Machine-learning estimates, not calculations

BaMg$_2$Sb$_2$(10$\bar{1}$1) with a CsHgF$_3$(100) overlayer by estimated r²SCAN+rVV10 -> interfacial work of separation 2.26 J/m^2
I4/mmm Ca4P2O(001) on Fm-3m SnTe(100) by estimated r²SCAN+rVV10 -> interfacial work of separation 1.03 J/m^2
CdZnTe$_2$(112) [zincblende (110)] with a tetragonal ZrO$_2$(100) overlayer by estimated r²SCAN+rVV10 -> interfacial work of separation 0.66 J/m^2
La(001) on ZrO2(111) (baddeleyite structure) by estimated r²SCAN+rVV10 (remark: this method failed a lab check: a work of adhesion's change between two substrates) -> interfacial work of separation 1.42 J/m^2
YCuS$_2$(100) with a ScPt$_3$(100) overlayer by estimated r²SCAN+rVV10 (remark: this method failed a lab check: work of separation) -> interfacial work of separation 1.7 J/m^2
R-3 Y6WO12(11-20) on Fm-3m CaTe(100) by estimated r²SCAN+rVV10 -> interfacial work of separation 0.88 J/m^2
Fm-3m HfN(100) on P63mc Ru7B3(11-20) by estimated r²SCAN+rVV10 -> interfacial work of separation 4.34 J/m^2
TiTe$_2$(0001) with a TiSi$_2$(001) (Fddd) overlayer by estimated r²SCAN+rVV10 -> interfacial work of separation 0.95 J/m^2
NdPt$_2$(111) with an YGa$_2$(0001) overlayer by estimated r²SCAN+rVV10 -> interfacial work of separation 2.94 J/m^2
NaTmS$_2$(0001) with a TlBiS$_2$(0001) overlayer by estimated r²SCAN+rVV10 -> interfacial work of separation 0.92 J/m^2
P-4m2 AlInAs2(001) [zincblende (100)] on Pmna PdP2O6(010) by estimated r²SCAN+rVV10 -> interfacial work of separation 0.71 J/m^2
Im-3m W(110) on P6/mmm FeSn(20-21) by estimated r²SCAN+rVV10 -> interfacial work of separation 3.39 J/m^2
AlAs(100) with a rhombohedral CuAlO$_2$(01$\bar{1}$2) overlayer by estimated r²SCAN+rVV10 -> interfacial work of separation 1.15 J/m^2
Ge(100) with a LaSF(001) overlayer by estimated r²SCAN+rVV10 -> interfacial work of separation 0.97 J/m^2
P213 FeSi(100) on I4/mmm Ba2PbO4(001) by estimated r²SCAN+rVV10 -> interfacial work of separation 2.34 J/m^2
Y(0001) on MgB-ended MgB2(10−14) (aluminium diboride structure) by estimated r²SCAN+rVV10 (remark: this method has passed no lab check, and failed one on pairs that react) -> interfacial work of separation 2.87 J/m^2
PbZrO$_3$(100) with a TbAs(100) overlayer by estimated r²SCAN+rVV10 (remark: this method failed a lab check: work of separation) -> interfacial work of separation 0.78 J/m^2
FeSn(0001) with a CoSi(111) overlayer by estimated r²SCAN+rVV10 -> interfacial work of separation 3.59 J/m^2
NbB(001) with a hexagonal NbN(10$\bar{1}$0) overlayer by estimated r²SCAN+rVV10 -> interfacial work of separation 3.49 J/m^2
Fd-3m ZrW2(100) on Fm-3m Pt(110) by estimated r²SCAN+rVV10 -> interfacial work of separation 6.47 J/m^2
Li$_2$CN$_2$(101) with a CoGe(100) overlayer by estimated r²SCAN+rVV10 (remark: this method failed a lab check: work of separation) -> interfacial work of separation 0.67 J/m^2
As$_2$Te$_3$(001) with a RbI(110) overlayer by estimated r²SCAN+rVV10 -> interfacial work of separation 0.24 J/m^2
MgAu(100) with a CuS$_2$(110) overlayer by estimated r²SCAN+rVV10 -> interfacial work of separation 2.92 J/m^2
SiO$_2$(001) (P4$_1$2$_1$2) with a MoB(001) overlayer by estimated r²SCAN+rVV10 (remark: this method failed a lab check: work of separation) -> interfacial work of separation 1.86 J/m^2
Ti(0001) on Si3N4(0001) (β-silicon nitride structure) by estimated r²SCAN+rVV10 (remark: this method failed its lab check) -> interfacial work of separation 4.47 J/m^2
P63/mmc LiNbO2(0001) on Immm CsS(011) by estimated r²SCAN+rVV10 -> interfacial work of separation 0.69 J/m^2
Cmcm NiB(110) on Pnma ZrPtGe(001) by estimated r²SCAN+rVV10 -> interfacial work of separation 3.49 J/m^2
Te(10$\bar{1}$0) with a RbLuS$_2$(10$\bar{1}$4) overlayer by estimated r²SCAN+rVV10 -> interfacial work of separation 0.36 J/m^2
Ti$_6$Ge$_5$(010) with a Nb$_2$GaC(0001) overlayer by estimated r²SCAN+rVV10 -> interfacial work of separation 4.23 J/m^2
BP(110) with a WC(10$\bar{1}$1) overlayer by estimated r²SCAN+rVV10 (remark: this method failed a lab check: work of separation) -> interfacial work of separation 3.05 J/m^2
Ti(0001) on SnO2(101) (rutile structure) by estimated r²SCAN+rVV10 (remark: this method failed a lab check: a work of adhesion's change between two substrates) -> interfacial work of separation 7.14 J/m^2
Y$_2$SiO$_5$(11$\bar{1}$) with a Te$_2$O$_5$(100) overlayer by estimated r²SCAN+rVV10 -> interfacial work of separation 1.49 J/m^2